Estimates for ideal, clean interfaces

Formula  Method  Remark  Interfacial work of separation [J m-2]
P2/c InNbO4(110) on F-43m TiNiSn(110)  ML-r²SCAN+rVV10  -  1.81
In (101) in contact with Al-terminated Ti2AlC (0001)  ML-r²SCAN+rVV10  this method has passed no lab check, and failed one on pairs that react  1.41
Pm-3m PrHg (100)/P4/mmm Ba2Nb5O9 (001) junction  ML-r²SCAN+rVV10  -  1.94
Cmcm TaB(010) on Pnma Nb2C(100)  ML-r²SCAN+rVV10  -  5.48
Pm-3m TbMg (110)/Fddd BaAu2P4 (001) junction  ML-r²SCAN+rVV10  this method failed a lab check: work of separation  2.43
Pm-3m LaCd (100)/Pm-3m SrHg (100) junction  ML-r²SCAN+rVV10  -  2.1
Pm-3m YZn(111) on R-3m RbLaS2(0001)  ML-r²SCAN+rVV10  this method failed a lab check: work of separation  0.25
Sr (001) in contact with NaF (110)  ML-r²SCAN+rVV10  this method failed a lab check: a work of adhesion's change between two substrates  0.81